Estimates, from a fitted model

ML-estimated hardness [GPa]
Pd0.29Ir0.71 | 1.58
Y2Pt3S7O26 | 4.51
FePd2 | 2.32
NdVBr4 | 1.19
EuNdKO3 | 4.91
ZnIn2S2.39O1.61 | 3.63
LaEuCoS3 | 2.70
Pr0.05Y0.95H1.9 | 3.67